# Learned estimates of DFT results for possibly hypothetical materials (not first-principles results)

With ML-r²SCAN+rVV10, we obtain for the (010) surface of K3NaLuTlCl8 (Pm) an E$_{vac}$ − E$_{VBM}$ of 6.39 eV. Calculations on the InYTlKSe$_4$(100) surface (P2/m) with ML-r2SCAN yield an E$_{vac}$ − E$_{VBM}$ of 4.47 eV. Calculations on the Mo$_4$Ag$_{12}$O$_{17}$(103) surface (P$\bar{4}$) with ML-r²SCAN+U+rVV10 yield an E$_{vac}$ − E$_{VBM}$ of 5.75 eV. Calculations on the CdBaPF(0001) surface (R$\bar{3}$m) with ML-r2SCAN yield an E$_{vac}$ − E$_{VBM}$ of 3.14 eV. Calculations on the CdAg$_2$GeTe$_2$S$_2$(100) surface (Pmn2$_1$) with ML-r2SCAN yield an E$_{vac}$ − E$_{VBM}$ of 5.34 eV. Calculations on the (10-12) surface of SrCuO2 (P6/mmm) with ML-r²SCAN+U yield an E$_{vac}$ − E$_{VBM}$ of 3.99 eV. With ML-r²SCAN+D4, we obtain for the (0001) face of yttrium(III) selenide (Y$_2$Se$_3$) (R$\bar{3}$m) an E$_{vac}$ − E$_{VBM}$ of 6.98 eV. Calculations on the (100) surface of SnO(SeO4) (P4122) with ML-r2SCAN yield an E$_{vac}$ − E$_{VBM}$ of 8.59 eV. With ML-r2SCAN, we obtain for the (110) surface of RbYZnS3 (Cmcm) an E$_{vac}$ − E$_{VBM}$ of 4.92 eV. Calculations on the Bi$_2$Zn$_3$Ta$_2$SrO$_{12}$(10$\bar{1}$4) surface (R3) with ML-r2SCAN yield an E$_{vac}$ − E$_{VBM}$ of 5.97 eV. Calculations on the (0001) surface of Ge3As2S6 (R-3m) with ML-r²SCAN+D4 yield an E$_{vac}$ − E$_{VBM}$ of 5.33 eV. Calculations on the W$_2$NiO$_6$(012) surface (P1) with ML-r2SCAN yield an E$_{vac}$ − E$_{VBM}$ of 5.49 eV. With ML-r²SCAN+rVV10, we obtain for the NbKOI$_4$(010) surface (C2) an E$_{vac}$ − E$_{VBM}$ of 6.16 eV. Calculations on the SnCs$_2$Se$_2$(11$\bar{1}$) surface (C2/m) with ML-r²SCAN+rVV10 yield an E$_{vac}$ − E$_{VBM}$ of 3.28 eV. With ML-r2SCAN, we obtain for the Tl$_2$Li$_2$GeSe$_4$(010) surface (Ibam) an E$_{vac}$ − E$_{VBM}$ of 5.29 eV. Calculations on the LaRbF$_4$(001) surface (Pnma) with ML-r2SCAN yield an E$_{vac}$ − E$_{VBM}$ of 7.08 eV.